Machine-learning estimates for real and hypothetical materials

cubic ZrTi$_{2}$H$_{4}$ (Fd$\bar{3}$m) / ML-DFT-r2SCAN / elastic constant (C12): 93 GPa
hexagonal ZrRuC (P$\bar{6}$2m) / ML-DFT-r2SCAN / density: 8.90 g/cm³
orthorhombic Ca$_{4}$Fe$_{9}$Cu$_{2}$Cd$_{3}$Al$_{10}$ (Pmmm) / ML-r2SCAN+rVV10 / lead of parallel spins over the best other order: -16 meV per magnetic atom
monoclinic NbTeSe$_{4}$ (C2/m) / ML-r2SCAN+rVV10 / resistivity times mean free path along worst axis: 103 ×10⁻¹⁶ Ω m²
triclinic O$_{10}$H$_{22}$I$_{2}$N$_{10}$NiP$_{2}$ (P$\bar{1}$) / ML-DFT-HSE06 / predicted band gap with spin-orbit coupling: 3.97 eV
Pa2V3Os (Fd-3m) / ML-DFT-r2SCAN / spin polarisation at Fermi level: 1 %
orthorhombic Ti$_{3}$CO$_{2}$ (Fddd) / ML-DFT-r2SCAN / resistivity times mean free path: 16.5 ×10⁻¹⁶ Ω m²
triclinic Sn$_{7}$Ge$_{3}$Te$_{16}$Pb$_{6}$ (P$\bar{1}$), temp. 300 K / ML-DFT-r2SCAN / lattice thermal diffusivity: 0.40 mm²/s
monoclinic K$_{3}$FeS$_{3}$ (P2$_{1}$/c) / ML-DFT-HSE06 / refractive index: 1.92
triclinic Tl$_{3}$Mn$_{2}$GeS$_{6}$ (P$\bar{1}$), V$_\text{Tl}^{×}$ center, at the Tl-rich extreme / ML-r2SCAN+rVV10 / unrelaxed formation energy: 1.49 eV
TaNi47Al16 (Fmm2) / ML-DFT-r2SCAN / magnetisation: 0.124 T
tetragonal MgTiZn (P4/nmm) / ML-DFT-r2SCAN / absorption of a small sphere in water (400 to 700 nm): 12.9 μm²/μm³